Machine-learning estimates, not calculations

θ-Al2O3 (space group C2/m), single N atom replacing O with a single Ba atom replacing Al as its nearest neighbour | ML-HSE06 (remark: shallow levels aren't counted) | thermodynamic +1/0 level above the valence band 1.7 eV
wurtzite GaN, nickel interstitial beside an extra, interstitial gallium atom | ML-HSE06 | binding energy (positive if they attract) (Fermi level at mid-gap) 0.24 eV
SiC, La_C bound to a nearest-neighbour C vacancy, q = +1, 4H | estimated HSE06 | migration enthalpy 5.07 eV
tetragonal SrTiO3, +3 state of interstitially diffusing P | ML-estimated HSE06 | migration barrier 1.19 eV